Machine-learning estimates for possibly hypothetical materials (not first-principles results)

ML-r2SCAN run on intermetallic Li13Y5 [P-3m1, trigonal] finished: interband ε2 (1 eV) = 30.6